{"formula": "amorphous Si89Y11 oxynitride with 38% N", "xc": "ML-r²SCAN+rVV10", "remark": "a learned potential made the glass", "formation energy per atom [eV per atom]": -2.25}
{"formula": "In23Te77 glass", "xc": "ML-r²SCAN+rVV10", "remark": "a learned potential made the glass", "formation energy per atom [eV per atom]": -0.13}
{"formula": "amorphous Mo64Hf25Ti11 oxide", "xc": "ML-r²SCAN+rVV10", "remark": "a learned potential made the glass", "formation energy per atom [eV per atom]": -2.71}
{"formula": "BaO-TiO2-Ta2O5-Nb2O5 glass (35.4 mol% TiO2, 11.6 mol% Ta2O5 and 10.4 mol% Nb2O5, balance BaO)", "xc": "ML-r²SCAN+rVV10", "remark": "a learned potential made the glass", "formation energy per atom [eV per atom]": -3.25}